# Values estimated by a neural network for materials that may not exist

| formula | space group | method | direct absorption coefficient at 589 nm [per μm] |
|---|---|---|---|
| RbTiSbTe2S3 | C2/m | ML-r2SCAN+rVV10 shifted to the HSE06 gap | 28.9 |
| C7H14ClN10S6Sm | #8 | ML-r2SCAN+rVV10 shifted to the HSE06 gap | 0.0 |
| RbB(OLi)4 | #19 | ML-r2SCAN shifted to the HSE06 gap | 0.0 |
| MnH2Cl6 | #15 | ML-r2SCAN+U+rVV10 shifted to the HSE06 gap | 4.1 |
| C13F16AgIN2 | #2 | ML-r2SCAN+rVV10 shifted to the HSE06 gap | 0.0 |
| Zn2Ga2O5 | #61 | ML-r2SCAN+U shifted to the HSE06 gap | 0.0 |
| GaGeAsSe | #156 | ML-r2SCAN+rVV10 shifted to the HSE06 gap | 4.0 |
| Ba3Pb3(TeO6)(PO4)2 | #150 | ML-r2SCAN shifted to the HSE06 gap | 0.0 |
| RbBTe3 | #9 | ML-r2SCAN+rVV10 shifted to the HSE06 gap | 3.8 |
| SnGe3TeS3 | #18 | ML-r2SCAN+rVV10 shifted to the HSE06 gap | 12.2 |
| Na8SnGe6Se18 | #166 | ML-r2SCAN shifted to the HSE06 gap | 1.2 |
| CdBeS2 | #8 | ML-r2SCAN shifted to the HSE06 gap | 0.0 |
| Sn2(AsO4)2(SO4) | Cc | ML-r2SCAN shifted to the HSE06 gap | 0.0 |
| Sc3SbTe6 | #36 | ML-r2SCAN shifted to the HSE06 gap | 38.3 |
| K2GaAs2 | #15 | ML-r2SCAN shifted to the HSE06 gap+SOC | 11.4 |
| Ra5Ca5H10O4 | #71 | ML-r2SCAN+rVV10 shifted to the HSE06 gap | 0.4 |
| Sc6BCl12 | P21 | ML-r2SCAN+rVV10 shifted to the HSE06 gap | 13.8 |
| Tl2Li2PuTe4 | #12 | ML-r2SCAN+rVV10 shifted to the HSE06 gap | 17.4 |
| Ta12WO33 | #5 | ML-r2SCAN shifted to the HSE06 gap | 0.0 |
| Ca3Y2UN6 | #12 | ML-r2SCAN shifted to the HSE06 gap | 0.0 |
| La4MnOS6 | P63mc | ML-r2SCAN shifted to the HSE06 gap | 0.0 |
| B12H16Br2W2Na2O7S2 | #5 | ML-r2SCAN+rVV10 shifted to the HSE06 gap | 0.0 |
| CuCr4VS8 | #216 | ML-r2SCAN shifted to the HSE06 gap | 19.5 |
| NaCs2InCl4 | #10 | ML-r2SCAN+rVV10 shifted to the HSE06 gap | 0.0 |